compound  space group  method  remark  result
Ga2Au2CaSr  Cm  ML-r²SCAN  -  reflectance at 650 nm 55.6 %
HoPtP  P-6m2  ML-r²SCAN  -  ρ0λ along the best axis 15.6 ×10⁻¹⁶ Ω m²
SnCaGe3  I4mm  ML-r²SCAN  -  r.m.s. Fermi speed 9.2 ×10⁵ m/s
amorphous Ba33Mg47Ti20  -  ML-r²SCAN  a learned potential made the glass  mean coordination number 11.5
MgRh2O4(111)/HfGeO4(001) interface  -  ML-r²SCAN+rVV10 with HSE06 band edges  -  ΔEc (MgRh2O4 relative to HfGeO4) -0.41 eV
Te2Co3Zn2  R-3m  ML-r²SCAN  -  universal elastic anisotropy index 2.31
Ti5Sn3 on GaN(10-10)  -  ML-r²SCAN with HSE06 band edges  this method failed a lab check  Schottky barrier Φp 2.54 eV
FeCu2Si2Rh  P3  ML-r²SCAN  -  largest magnetic moment from the spin density integrated over an atomic sphere 1.69 Bohr magnetons